Estimates from a network trained on simulations (not simulated directly)

- TaW5Nb4 [P4/mmm]: ML-r2SCAN meta-GGA luminous transmittance T$_{lum}$ for a 10 nm thin film 23.0 %
- PdPtCu6 [P4/mmm]: ML-r2SCAN meta-GGA luminous transmittance T$_{lum}$ for a 10 nm thin film 27.6 %
- CuAg$_3$ [No. 12]: ML-r2SCAN meta-GGA luminous transmittance T$_{lum}$ for a 10 nm thin film 60.2 %
- La$_6$NTe$_5$ [No. 12]: ML-r2SCAN+rVV10 luminous transmittance T$_{lum}$ for a 10 nm thin film 73.5 %
- Zr2Pd3Cu2 [C2/m]: ML-r2SCAN meta-GGA luminous transmittance T$_{lum}$ for a 10 nm thin film 23.4 %
- HfNbGe$_6$B$_2$ [No. 227]: ML-r2SCAN meta-GGA luminous transmittance T$_{lum}$ for a 10 nm thin film 15.6 %
- Ti2Co3 [R-3m]: ML-r2SCAN meta-GGA luminous transmittance T$_{lum}$ for a 10 nm thin film 17.8 %
- BaMgAgBi$_2$ [No. 119]: ML-r2SCAN meta-GGA luminous transmittance T$_{lum}$ for a 10 nm thin film 32.5 %
- Mg$_6$Si$_8$P$_6$IrPd$_{16}$ [No. 65]: ML-r2SCAN meta-GGA luminous transmittance T$_{lum}$ for a 10 nm thin film 28.2 %
- Tb$_{14}$Al$_8$HPd$_3$ [No. 8]: ML-r2SCAN meta-GGA luminous transmittance T$_{lum}$ for a 10 nm thin film 26.7 %
- Ba$_2$RuInC [No. 123]: ML-r2SCAN meta-GGA luminous transmittance T$_{lum}$ for a 10 nm thin film 41.6 %
- LaGaIrPt [P4mm]: ML-r2SCAN meta-GGA luminous transmittance T$_{lum}$ for a 10 nm thin film 23.9 %
- Sr3Ag6Cd5 [Immm]: ML-r2SCAN meta-GGA luminous transmittance T$_{lum}$ for a 10 nm thin film 36.8 %
- ScMnPd$_2$ [No. 139]: ML-r2SCAN meta-GGA luminous transmittance T$_{lum}$ for a 10 nm thin film 33.9 %
- TiCr$_2$Be$_4$ [No. 187]: ML-r2SCAN meta-GGA luminous transmittance T$_{lum}$ for a 10 nm thin film 19.5 %
- Pd2Si7 [C2/m]: ML-r2SCAN meta-GGA luminous transmittance T$_{lum}$ for a 10 nm thin film 18.4 %
- BiNaO [No. 129]: ML-r2SCAN meta-GGA luminous transmittance T$_{lum}$ for a 10 nm thin film 91 %
- ScHf4In [Cmmm]: ML-r2SCAN meta-GGA luminous transmittance T$_{lum}$ for a 10 nm thin film 23.9 %
- Mg$_2$Ga$_8$Te [No. 12]: ML-r2SCAN meta-GGA luminous transmittance T$_{lum}$ for a 10 nm thin film 11.8 %
- BaNdGa$_2$O$_5$ [No. 123]: ML-r2SCAN+U luminous transmittance T$_{lum}$ for a 10 nm thin film 92 %
- Ti$_{10}$V$_2$Ga$_{10}$Cu$_2$Mo$_3$ [No. 164]: ML-r2SCAN meta-GGA luminous transmittance T$_{lum}$ for a 10 nm thin film 19.3 %
- ScRhPtIn [No. 119]: ML-r2SCAN meta-GGA luminous transmittance T$_{lum}$ for a 10 nm thin film 27.6 %
- TaMnNi$_{14}$ [No. 123]: ML-r2SCAN meta-GGA luminous transmittance T$_{lum}$ for a 10 nm thin film 17.1 %
- BaCa$_5$Al$_2$ [No. 107]: ML-r2SCAN meta-GGA luminous transmittance T$_{lum}$ for a 10 nm thin film 49.3 %
- Y$_3$ScMg$_{12}$ [No. 123]: ML-r2SCAN meta-GGA luminous transmittance T$_{lum}$ for a 10 nm thin film 33.7 %
- NdPdTl [P-62m]: ML-r2SCAN meta-GGA luminous transmittance T$_{lum}$ for a 10 nm thin film 24.5 %
- Fe$_2$RhIr$_2$Cr$_5$ [No. 44]: ML-r2SCAN meta-GGA luminous transmittance T$_{lum}$ for a 10 nm thin film 13.1 %
- CdCu$_6$Ge$_2$ [No. 123]: ML-r2SCAN meta-GGA luminous transmittance T$_{lum}$ for a 10 nm thin film 27.7 %
- LiLa$_3$Ga$_9$Fe$_8$Co$_3$ [No. 35]: ML-r2SCAN meta-GGA luminous transmittance T$_{lum}$ for a 10 nm thin film 24.9 %
- Ca$_7$In$_3$C$_2$ [No. 65]: ML-r2SCAN meta-GGA luminous transmittance T$_{lum}$ for a 10 nm thin film 35.0 %
- Th$_5$Si$_3$Te [No. 193]: ML-r2SCAN meta-GGA luminous transmittance T$_{lum}$ for a 10 nm thin film 23.9 %
- Hf$_{18}$Sc$_{15}$CuSn$_2$ [No. 21]: ML-r2SCAN meta-GGA luminous transmittance T$_{lum}$ for a 10 nm thin film 26.3 %